Machine-learning estimates, not calculations

α-Al2O3, nearest-neighbor pair of interstitial Fe and In substituting for Al / ML-HSE06 / pair binding energy (In_Al(-1) + Fe_i(0) → In_Al–Fe_i(-1)): 0.79 eV
B1 MgO, Ga on Mg's site next to Sc on Mg's site / estimated HSE06 / pair binding energy at total charge +2: -0.41 eV
zinc-blende GaAs in F-43m, first-neighbour pair formed by one Cl atom in place of a host As atom and Ba at a site normally held by Ga / ML-predicted HSE06 / defect-pair binding energy for Ba_Ga(-1) + Cl_As(0) → Ba_Ga–Cl_As(-1): 1.02 eV
anatase TiO2 in I41/amd, vacant O site beside substitutional Mo on the Ti sublattice / ML-predicted HSE06 / binding energy (positive if they attract) (between neutral defects): 0.15 eV